Neural-network predictions for possibly hypothetical materials:

We ran ML-r2SCAN+rVV10 on monoclinic Cs3TcN3 (space group C2/m) and found that its electron effective mass m* is 1.21 m0.
We ran ML-r2SCAN+rVV10 with HSE06 band edges on the Rh(001)/TiO2-terminated BaTiO3(001) interface and found that its Schottky barrier Φn is 0.39 eV.